Estimated by a model fitted to DFT

estimated HSE06 gives the Si_Hf-Cu_i complex in ferroelectric orthorhombic HfO2 (remark: shallow levels aren't counted) a (+2/+1) level measured from the valence band maximum of 2.45 eV.
ML-estimated HSE06 predicts that substitutional Zn on the C sublattice next to a C vacancy in 4H-SiC (remark: shallow levels aren't counted) has a ε(+1/0) referenced to the valence band edge of 1.07 eV.
ML-predicted HSE06 gives Ba on Zr's site next to a vacancy of Hf in Hf0.5Zr0.5O2 in hafnia's polar orthorhombic form, with Hf and Zr in alternate (001) planes (remark: shallow levels aren't counted) a transition level above valence band (-4/-6) of 2.65 eV.